These calculated values have been blurred a little, so none is exact

zinc-blende AlAs (space group F-43m), V_Al-V_As complex by approximate HSE06 (remark: v_Al can rearrange into a lower defect) → fixed-charge binding energy for v_Al(0) + v_As(+2) → v_Al–v_As(+2) 1.99 eV
wurtzite GaN, nearest-neighbor pair of a H atom at an interstitial site and a H interstitial by approximate HSE06 → binding energy (positive if they attract) (H_i(-1) + H_i(+1) → H_i–H_i(0)) 1.67 eV
InGaZnO4 (space group P2/m), complex of a single In vacancy and substitutional Sn on the Ga site at nearest-neighbour separation, an ordered alloy by approximate HSE06 (remark: Sn_Ga–v_In(+2) can rearrange into a lower defect; the host may rearrange around Sn_Ga–v_In(+2); a lower state of Sn_Ga–v_In(+2) may be missing; Sn_Ga–v_In can rearrange into a lower defect; the host may rearrange around v_In(0)) → pair binding energy at total charge +2 0.87 eV
β-Ga2O3, complex of hafnium substituting for gallium and a gallium vacancy by approximate HSE06 (remark: Hf_Ga–v_Ga can rearrange into a lower defect; v_Ga can rearrange into a lower defect) → binding energy associated with Hf_Ga(+1) + v_Ga(-1) → Hf_Ga–v_Ga(0) 1.13 eV
monoclinic HfO2, nearest-neighbor pair of substitutional N on the O sublattice and a N_O substitution by approximate HSE06 → complex binding energy, N_O(0) + N_O(+2) → N_O–N_O(+2) 3.39 eV
wurtzite AlN, Si_Al substitution beside Ga replacing an Al atom by approximate HSE06 → neutral-state association energy -0.39 eV
wurtzite BeO (space group P63mc), first-neighbour pair formed by Li at a site normally held by Be and Li occupying one Be site by approximate HSE06 → neutral binding energy 0.02 eV
β-Si3N4, B_Si-Mg_Si complex by approximate HSE06 → binding energy (positive if they attract) (B_Si(0) + Mg_Si(0) → B_Si–Mg_Si(0)) 1.27 eV
cubic BN, N monovacancy paired with C substituting for N at nearest-neighbour distance by approximate HSE06 (remark: C_N–v_N can rearrange into a lower defect; v_N can rearrange into a lower defect) → binding energy when E_F lies at mid-gap 0.87 eV
bulk 2H-WS2, missing sulfur atom beside niobium substituting for tungsten by approximate HSE06 → equilibrium binding energy at the valence band's top 0.34 eV
α-Al2O3, C_Al-Si_Al pair by approximate HSE06 (remark: the host may rearrange around C_Al(-2)) → complex binding energy for total charge -1 1.83 eV
c-Si, C on Si's site next to Zn on Si's site by approximate HSE06 → binding energy (positive if they attract) (between neutral defects) 0.94 eV
rutile SnO2, complex of an In_Sn substitution and In in place of one Sn atom by approximate HSE06 → binding energy (positive if they attract) (In_Sn(0) + In_Sn(0) → In_Sn–In_Sn(0)) 0.06 eV
zinc-blende InP, tin substituting for indium beside silicon on the indium site by approximate HSE06 → binding energy (positive if they attract) (Fermi level at the conduction band's bottom) -0.32 eV
zinc-blende SiGe, extra, interstitial oxygen atom beside the germanium vacancy, an ordered alloy by approximate HSE06 (remark: v_Ge–O_i can rearrange into a lower defect; v_Ge(0) can rearrange into a lower defect) → neutral binding energy 2.68 eV
CuAu-I ordered InGaAs2 (space group P-4m2), C on As's site next to Si on In's site, an ordered alloy by approximate HSE06 (remark: C_As–Si_In(0) can rearrange into a lower defect) → neutral binding energy 1.54 eV
bixbyite In2O3, first-neighbour pair formed by the Si-on-In substitution and Al substituting for In by approximate HSE06 → pair binding energy at total charge +2 0.32 eV
HfZrO4 (space group Pc), La on Hf's site next to La on Zr's site, an ordered alloy by approximate HSE06 (remark: the host may rearrange around La_Hf–La_Zr(+1); the host may rearrange around La_Hf(+1)) → energy gain upon La_Hf(+1) + La_Zr(0) → La_Hf–La_Zr(+1) 0.22 eV
MgO (space group Fm-3m), one Ti atom in place of a host Mg atom paired with the H interstitial at nearest-neighbour distance by approximate HSE06 → pair binding energy (Ti_Mg(+1) + H_i(-1) → Ti_Mg–H_i(0)) 1.64 eV
zinc-blende GaAs, C on As's site next to a vacancy of As by approximate HSE06 (remark: v_As can rearrange into a lower defect) → energy released by the reaction C_As(-1) + v_As(+3) → C_As–v_As(+2) 0.78 eV
α-quartz SiO2 (space group P3221), N_O substitution beside Al replacing a Si atom by approximate HSE06 (remark: the host may rearrange around Al_Si–N_O(+2)) → energy gain upon Al_Si(+1) + N_O(+1) → Al_Si–N_O(+2) 2.07 eV
bulk 2H-WSe2, N substituting for Se adjacent to a single Se vacancy by approximate HSE06 → pair binding energy at total charge -1 0.11 eV
diamond, Be atom occupying a C site paired with a vacant C site by approximate HSE06 → energy gain upon Be_C(0) + v_C(+1) → Be_C–v_C(+1) 4.42 eV
tetragonal SrTiO3, complex of fluorine substituting for oxygen and a missing oxygen atom by approximate HSE06 (remark: sensitive to the host's soft mode; the perfect host can distort, which the reference lacks) → binding energy at E_F = the conduction band's bottom -0.3 eV
quartz-type GeO2, H at an interstitial site with the Hf-on-Ge substitution as its nearest neighbour by approximate HSE06 → binding energy for all-neutral constituents 0.07 eV
wurtzite ZnO, Cl on O's site next to In on Zn's site by approximate HSE06 → binding energy for all-neutral constituents -1.34 eV
monoclinic ZrO2, nearest-neighbour pair of Ti on the Zr sublattice and the Mg_Zr substitutional defect by approximate HSE06 → fixed-charge binding energy for Mg_Zr(-2) + Ti_Zr(0) → Mg_Zr–Ti_Zr(-2) -0.16 eV
hafnon, HfSiO4, B_Si-La_Hf pair by approximate HSE06 → defect-pair binding energy for B_Si(-1) + La_Hf(-1) → B_Si–La_Hf(-2) 0.12 eV
zinc-blende GaP (space group F-43m), N on P's site next to interstitial H by approximate HSE06 → association energy for N_P(0) + H_i(0) → N_P–H_i(0) 1.77 eV
zinc-blende ZnTe, V_Te-V_Te pair by approximate HSE06 (remark: v_Te–v_Te can rearrange into a lower defect; v_Te can rearrange into a lower defect) → neutral-state association energy 0.81 eV
4H-SiC (space group P63mc), substitutional Sc on the Si sublattice paired with a vacancy on the Si site by approximate HSE06 (remark: Sc_Si–v_Si(-1) can rearrange into a lower defect; Sc_Si–v_Si can rearrange into a lower defect; v_Si can rearrange into a lower defect) → binding energy (positive if they attract) (Fermi level at mid-gap) -0.04 eV
molybdenite (MoS2) (space group P63/mmc), nearest-neighbour pair of substitutional P on the S site and C on the S sublattice by approximate HSE06 → binding energy for C_S(0) + P_S(-1) → C_S–P_S(-1) 0.5 eV